Approximate values: calculated results with some random noise added.

Using approximate r2SCAN, we find that the vacancy formation energy for diffusion of Au-site W via Au vacancies in cubic Au (gold) (No. 225, fcc) is about 0.56 eV.
For reference, the approximate r2SCAN vacancy formation energy for diffusion of Ni-site Ga via Ni vacancies in cubic Ni (nickel) (No. 225, fcc) is 1.4 eV.
As for In migration by the vacancy mechanism in Rh (Fm-3m, fcc, on Rh's site, paired with a vacancy of Rh), the vacancy formation energy with approximate r2SCAN comes out at about 1.69 eV.
We consider diffusion of Ru-site Ni via Ru vacancies in hexagonal Ru (ruthenium) (No. 194, hcp), for which the approximate r2SCAN vacancy formation energy is about 2.77 eV.
Question: For Pd migration by the vacancy mechanism in Au (Fm-3m, fcc, on Au's site, paired with a vacancy of Au), what is the vacancy formation energy in approximate r2SCAN? Answer: about 0.34 eV.
For reference, the approximate r2SCAN vacancy formation energy for diffusion of Al-site Cu via Al vacancies in cubic Al (aluminum) (No. 225, fcc) is about 0.7 eV.
The approximate r2SCAN data give the vacancy formation energy for diffusion of W-site Ni via W vacancies in cubic W (tungsten) (No. 229, bcc) as about 3.62 eV.
Density functional theory with approximate r2SCAN puts the vacancy formation energy for diffusion of Rh-site In via Rh vacancies in cubic Rh (rhodium) (No. 225, fcc) at about 1.88 eV.
In this work, the vacancy formation energy for Nb migration by the vacancy mechanism in Ta (Im-3m, bcc, on Ta's site, paired with a vacancy of Ta) at the approximate r2SCAN level is 3.30 eV.
Here the vacancy formation energy for diffusion of Ru-site Ti via Ru vacancies in hexagonal Ru (ruthenium) (No. 194, hcp) is given by approximate r2SCAN as 3.3 eV.
The approximate r2SCAN data give the vacancy formation energy for diffusion of Pt-site W via Pt vacancies in cubic Pt (platinum) (No. 225, fcc) as 0.05 eV.
Estimated vacancy formation energy for diffusion of Nb-site Ru via Nb vacancies in cubic Nb (niobium) (No. 229, bcc) (approximate r2SCAN): 2.88 eV.
